Properties predicted by machine learning for real and hypothetical materials (not first-principles results):

monoclinic Ra2SiO4 [C2/m] | ML-r2SCAN+U and HSE06 | static dielectric constant 14
Pm-3n W(110) on Pm-3m CsPbBr3(100) | ML-r2SCAN+rVV10 with HSE06 band edges (remark: this method failed a lab check) | n-type Schottky barrier height 0.7 eV
tetragonal Ba3Ti4Zn2O13 [P4322] | ML-DFT-r2SCAN | formation energy from the elements -3.0 eV atom⁻¹
monoclinic Si3GeTe4O4 [P21/c], Fe_{Te} | ML-DFT-HSE06 (remark: further charges may be stable) | ε(+1/0) − E_v 0.2 eV
interface between Nb(110) and CdF2(111) (fluorite structure) | ML-r2SCAN+rVV10 with HSE06 band edges | n-type Schottky barrier height 0.2 eV
P21/c La2Si2O7(001) on P21/c As2Se3(010) | ML-r2SCAN+rVV10 with HSE06 band edges | VBO (La2Si2O7 − As2Se3) -2.1 eV
Zn0.9375Cd0.0625S0.375Te0.625–AlAs1−xPx (x = 0.875) heterointerface, strained to InP (001) | ML-HSE06 with spin–orbit coupling (remark: this method failed a lab check) | CBO (AlAs0.125P0.875 − Zn0.9375Cd0.0625S0.375Te0.625) -0.5 eV
amorphous Al40Ta32Sr28 oxide | ML-r2SCAN+rVV10 (remark: a learned potential made the glass) | formation energy -3.2 eV atom⁻¹
triclinic Nd4V5Si4O22 [P-1] | ML-DFT-r2SCAN | bulk modulus K 176 GPa
amorphous Si45Te40Se15 | ML-r2SCAN+rVV10 (remark: a learned potential made the glass) | formation energy 0.0 eV atom⁻¹
monoclinic Fr2NpTcPbCl12 [C2/m] | ML-r2SCAN+rVV10 | effective mass of holes 12 m0
tetragonal ErAsO4(101) [I41/amd] | ML-DFT-r2SCAN (remark: 4f levels left out) | valence band maximum below the vacuum level 6.2 eV
Cs2O(0001) on a Sr2Si(001) substrate | ML-r2SCAN+rVV10 (remark: this method failed a lab check) | work per unit area to separate the interface into two free surfaces 0.2 J/m2
a-In0.17Ge0.12Se0.71 | ML-r2SCAN+rVV10 (remark: a learned potential made the glass) | formation energy -0.3 eV atom⁻¹
a-Si0.78La0.22O1.89 | ML-DFT-r2SCAN (remark: a learned potential made the glass) | formation energy -3.1 eV atom⁻¹
K3Zn2F7 [I4/mmm], K vacancy | ML-r2SCAN with HSE06 band edges (remark: further charges may be stable) | acceptor ionization energy (0/−1) 1.4 eV
amorphous SiO2/HfO2 with an oxide layer of 75% Rb and 25% W | ML-DFT-r2SCAN (remark: a learned potential made the glass; this method failed a lab check; the HfO2 is largely crystalline) | V_t shift -1.63 V
rhombohedral GaO2N [R-3m] | ML-DFT-HSE06 | predicted bandgap energy 4.1 eV
monoclinic hafnium triselenide [P21/m], Cl_{Se} | ML-r2SCAN+rVV10 with HSE06 band edges (remark: further charges may be stable) | ε(+1/0) − E_v 0.9 eV
rhombohedral Ca15Y5Bi4Pd24 [R-3m] | ML-DFT-r2SCAN | Drude plasma energy ħΩ_p 2.7 eV
MgFe2Te3O7 [F-43m] | ML-DFT-r2SCAN | G 23 GPa
monoclinic gallium arsenate [P2/c], temperature: 300 | ML-DFT-r2SCAN | mean κ_lat at 300 K with no phonon–isotope scattering (r2SCAN phonon BTE) 16 W/mK
monoclinic Ta3WNi8 [C2] | ML-r2SCAN+rVV10 | bulk modulus K 264 GPa
orthorhombic V2CrSi [Ama2] | ML-DFT-r2SCAN | Drude plasma energy ħΩ_p 2.2 eV